Learned estimates of DFT results for real and hypothetical materials:

[ML-r2SCAN meta-GGA] W-Zr-N glass (21 at.% Zr and 14 at.% N, balance W) (remark: a learned potential made the glass): density = 14.40 g/cm³
[ML-r2SCAN+rVV10] Ba-Zr-O glass (cation ratio Ba:Zr = 51:49) (remark: a learned potential made the glass): density = 5.27 g/cm³